Estimates, from a fitted model

compound | ML-estimated linear thermal expansion coefficient [10⁻⁶/K]
auric iodide, 35.3
TiTa0.06Nb0.94, 8.3